Approximate values from a learned model for possibly hypothetical materials (not calculations)

Calculations on CoV2O6 (P-1) with ML-r2SCAN+U (remark: without LO-TO splitting) yield a highest Γ-point phonon frequency of 929 cm-1.
With ML-r2SCAN+rVV10, we obtain for Pnma PbCl$_2$(001) with a P$\bar{3}$1m Ta$_2$N(11$\bar{2}$$\bar{1}$) overlayer (remark: this method failed a lab check) an ideal work of separation (W$_{sep}$) of 1.35 J/m2.
Calculations on MgB$_2$ on an InP(100) substrate with ML-r2SCAN with HSE06 band edges (remark: this method failed a lab check) yield a Schottky barrier to the conduction band of 0.09 eV.
Calculations on the Ca$_2$CoNi$_5$B$_2$(001) surface (No. 127) with ML-r2SCAN yield an E$_{surf}$ of 1.44 J/m2.